## monolayer tin monosulfide/AuIn2(111)
ML-r2SCAN+rVV10 results
energy per unit area to separate the interface into unrelaxed slabs: 0.59 J/m^2